Predictions of a model fitted to DFT for possibly hypothetical materials (not calculations).

formula & space group & method & shear modulus [GPa] \\
\hline
calcium yttrium silver selenide CaYAgSe3 & C2/m & ML-DFT (r2SCAN) & 27.3 \\
HfV5ZnCuPd & P-62m & ML-DFT (r2SCAN) & 62 \\
Hf5RuZn4 & P4/mmm & ML-DFT (r2SCAN) & 63 \\
Ag2ZnSiS4 & Pm & ML-r2SCAN+D4 & 18.3 \\
ZnIn2SnP4 & P-42m & ML-r2SCAN+rVV10 & 38.3 \\
beryllium zinc platinum oxide BeZnPtO4 & Pnma & ML-DFT (r2SCAN) & 81 \\
MgZnH22C15N6 & Pm & ML-r2SCAN+rVV10 & 5.7 \\
Zr4Si4As2SeS & P4/nmm & ML-r2SCAN+rVV10 & 84 \\
cesium barium sodium phosphide Cs2BaNa2P2 & Cm & ML-DFT (r2SCAN) & 9.3 \\
Y2Cu3Si2Pd6 & P2/m & ML-DFT (r2SCAN) & 53 \\
NaReAs2PbO2F16 & P-42_1m & ML-r2SCAN+rVV10 & 9.9 \\
Ba3CrN3 & P63/m & ML-DFT-PBEsol & 20.6 \\